Surrogate-model predictions

[ML-estimated r2SCAN+rVV10] L21 Co2FeAl(100) covered by orthorhombic PtGe2(110): work of separation W_sep = 3.6 J/m²
[ML-estimated r2SCAN+rVV10] Pm-3m KMgH3(110) on Pna21 CdP2(100): work of separation W_sep = 0.81 J/m²
[ML-estimated r2SCAN+rVV10] hexagonal ZrNi3(10-11) covered by hexagonal Ti2AlC(0001): work of separation W_sep = 5.09 J/m²
[ML-estimated r2SCAN+rVV10] tetragonal Th2N2Te(101) covered by tetragonal CsN3(110): work of separation W_sep = 0.58 J/m²
[ML-estimated r2SCAN+rVV10] cubic InAs(110) covered by orthorhombic Sr2SnS4(100): work of separation W_sep = 0.72 J/m²
[ML-estimated r2SCAN+rVV10] cubic CdF2(110) covered by cubic MgSe2(110): work of separation W_sep = 1.32 J/m²
[ML-estimated r2SCAN+rVV10] rutile IrO2(110) covered by bcc Cs(100): work of separation W_sep = 1.86 J/m²
[ML-estimated r2SCAN+rVV10] pyrochlore Ca2Ta2O7(110) covered by tetragonal AgYTe2(001): work of separation W_sep = 0.58 J/m²